Machine-learning estimates, not calculations

surrogate r²SCAN+rVV10 gives the orthorhombic Ca3SiO (001)/cubic CdTe (110) interface a work of separation of 1.28 J/m².
surrogate r²SCAN+rVV10 predicts that the cubic NbN (100)/trigonal SrMg2N2 (0001) interface (remark: this method failed a lab check: work of separation) has a work of separation of 1.44 J/m².
surrogate r²SCAN+rVV10 predicts that C2/m Nb2Se(100) on P-4m2 AlInAs2(100) [zincblende (110)] (remark: this method failed a lab check: work of separation) has a work of separation of 1.03 J/m².
surrogate r²SCAN+rVV10 predicts that Fm-3m Pt(100) on P-4m2 InGaP2(100) [zincblende (110)] (remark: this method failed a lab check: work of separation) has a work of separation of 3.5 J/m².
surrogate r²SCAN+rVV10 gives I41/amd GdVO4(110) on R-3 Ba2BiSbO6(10-11) a work of separation of 0.94 J/m².
surrogate r²SCAN+rVV10 gives the TiN (001)–rock salt-structured KCl (110) interface (remark: this method failed a lab check: a work of adhesion's change between two substrates) a work of separation of 0.41 J/m².
surrogate r²SCAN+rVV10 gives the hexagonal CoSn (20-21)/orthorhombic Mo2C (010) interface a work of separation of 3.5 J/m².
surrogate r²SCAN+rVV10 predicts that the tetragonal Ba2CaWO6 (001)/orthorhombic FeAs2 (101) interface has a work of separation of 1.23 J/m².
surrogate r²SCAN+rVV10 gives the hexagonal Ti3Al (10-10)/tetragonal Zr3Te (100) interface a work of separation of 3.13 J/m².
surrogate r²SCAN+rVV10 predicts that the monoclinic Hf2Te (001)/cubic HoHg (100) interface has a work of separation of 1.93 J/m².
surrogate r²SCAN+rVV10 gives the tetragonal Ni3P (110)/cubic HfIr3 (100) interface a work of separation of 4.16 J/m².
surrogate r²SCAN+rVV10 predicts that the cubic Cr (100)/rhombohedral KNdTe2 (10-11) interface (remark: this method failed a lab check: work of separation) has a work of separation of 0.76 J/m².
surrogate r²SCAN+rVV10 predicts that the cubic Ni3Si (100)/tetragonal SnO2 (100) interface (remark: this method failed a lab check: work of separation) has a work of separation of 2.19 J/m².
surrogate r²SCAN+rVV10 gives the tetragonal Ti5Se4 (110)/hexagonal TiB2 (10-11) interface a work of separation of 1.5 J/m².
surrogate r²SCAN+rVV10 predicts that the monoclinic SrBiO3 (010)/cubic AlSb (110) interface has a work of separation of 2.34 J/m².
surrogate r²SCAN+rVV10 predicts that the cubic TiTc (100)/cubic Al (111) interface has a work of separation of 5.07 J/m².
surrogate r²SCAN+rVV10 gives the hexagonal AuSn (10-10)/cubic CuS2 (100) interface a work of separation of 0.82 J/m².
surrogate r²SCAN+rVV10 gives the Na (110)–Ta-ended CuAl2-structured Ta2B (001) interface (remark: this method has passed no lab check, and failed one on pairs that react) a work of separation of 1.43 J/m².
surrogate r²SCAN+rVV10 predicts that the La (111)–SiO2 (111) (α-cristobalite type) interface (remark: this method failed a lab check: a work of adhesion's change between two substrates) has a work of separation of 1.76 J/m².
surrogate r²SCAN+rVV10 predicts that the monoclinic Pt6Si5 (001)/monoclinic ZnV2O6 (001) interface (remark: this method failed a lab check: work of separation) has a work of separation of 0.91 J/m².
surrogate r²SCAN+rVV10 predicts that Fd-3m ZrMo2(110) on R-3m RbLaS2(0001) (remark: this method failed a lab check: work of separation) has a work of separation of 0.41 J/m².
surrogate r²SCAN+rVV10 predicts that the cubic LaZn (100)/cubic YbHg (100) interface has a work of separation of 2.49 J/m².
surrogate r²SCAN+rVV10 gives the cubic Pd (100)/orthorhombic CsPbBr3 (010) interface (remark: this method failed a lab check: work of separation) a work of separation of 1.13 J/m².
surrogate r²SCAN+rVV10 gives the cubic Al (111)/rhombohedral NaN3 (01-12) interface (remark: this method failed a lab check: work of separation) a work of separation of 0.31 J/m².
surrogate r²SCAN+rVV10 gives the tetragonal NbIr (101)/tetragonal Cu2ZnGeSe4 (001) interface (remark: this method failed a lab check: work of separation) a work of separation of 1.99 J/m².
surrogate r²SCAN+rVV10 gives the orthorhombic SrNbO3 (010)/tetragonal CdGeAs2 (100) interface (remark: this method failed a lab check: work of separation) a work of separation of 1.55 J/m².
surrogate r²SCAN+rVV10 gives the Cu (111)–W5Si3-structured Mo5Si3 (101) interface (remark: this method has passed no lab check, and failed one on pairs that react) a work of separation of 3.43 J/m².
surrogate r²SCAN+rVV10 predicts that the cubic Ac (110)/rhombohedral KNO3 (11-20) interface (remark: this method failed a lab check: work of separation) has a work of separation of 1.09 J/m².
surrogate r²SCAN+rVV10 gives the hexagonal Ti5Si3 (0001)/hexagonal Ho (10-11) interface a work of separation of 3 J/m².
surrogate r²SCAN+rVV10 gives the tetragonal Cu2CdGeTe4 (001)/orthorhombic In4Se3 (010) interface a work of separation of 0.28 J/m².
surrogate r²SCAN+rVV10 predicts that the cubic HoHg (110)/cubic TmTl (111) interface has a work of separation of 1.97 J/m².
surrogate r²SCAN+rVV10 predicts that the orthorhombic Sb2S3 (100)/cubic ThNiSn (110) interface has a work of separation of 1.86 J/m².